Estimates, from a fitted model

For each compound: ML-estimated elastic constant c13 [GPa]; ML-estimated enthalpy of formation [eV/atom]; ML-estimated shear modulus [GPa]; ML-estimated volume per atom [Å³/atom]
Cr₅GeN₂: 77 -0.42 109 10.71
Mn₃.₆₈Sn₀.₃₂: 40 -0.04 64 13.33
F₂: 2.7 -0.22 3.52 15.15
Sn₀.₇Ge₀.₃: 37 0.02 26.1 30.2
Ag₃AuO₃: 65 -0.16 15.7 15.09
Ga₃.₄Al₀.₆C₃: 52 0.08 94 12.42
Ta0.7Ti0.3: 120 -0.02 42.8 18.01
GaB₀.₀₆Sc₀.₉₄O₃: 130 -3.08 82 10.93
Al₁.₉Ga₀.₁O₃: 110 -3.42 146 8.74
CaZn(PtO₃)₂: 100 -1.47 63 11.32
Y₆TeO₁₂: 100 -3.48 79 13.45
NaRbSe: 15 -1.29 11.2 30.8
MoN2 [P42/mnm]: 210 -0.24 167 9.86
KNdO₂: 32 -2.93 45.1 17.65
Mn0.98Mg0.01Ca0.01CO2.9F0.1: 75 -1.88 45.7 10.44
KNaWO₄: 24 -2.32 18.1 16.45
P₅GaB₂ [I4/mcm]: 35 -0.31 53 15.85
Sm₂SO₆ [P321]: 80 -3.03 47.2 12.70
Ta₁.₈Hf₁.₂B₂: 140 -0.77 173 13.16
RhFeO₃: 160 -1.34 81 10.18
Hf₀.₉₆Zr₀.₀₄: 68 -0.07 54 22.4
K₀.₄Li₀.₆YF₄ [I4₁/a]: 45 -4.04 29.7 13.15
Lu₂Tl₂FeAgSe₆: 29 -1.05 19.4 25.2
ZnH2: 16 0.04 15.6 11.14
TiGeO₄: 160 -2.60 97 10.06
Mo5HB2: 190 -0.32 154 11.28
CdBrF: 27 -1.73 16.9 20.4
TiCO₃: 46 -2.28 38.9 11.13
SiH₄N₂O: 17 -0.93 17.6 9.26
ZrGe₃: 70 -0.53 75 17.95